These calculated values have been blurred a little, so none is exact

With approximate hybrid DFT (HSE06), we obtain for the complex formed by substitutional hafnium on the indium site and substitutional lithium on the zinc site in monoclinic indium gallium zinc oxide (space group P2/m, monoclinic) (an ordered alloy) a transition level above valence band (+2/+1) of 0.53 eV.